Machine-learning estimates, not calculations

Fddd TiGe2(010) on P63/mmc Ru(10-10) was studied in surrogate r2SCAN+rVV10, where its ideal work of separation equals 4.15 J/m².
Within surrogate r2SCAN+rVV10, the Fd-3m LaRh2(111)/R-3m boron subarsenide (01-12) interface (remark: this method failed a lab check: work of separation) is found to have an ideal work of separation of 2.74 J/m².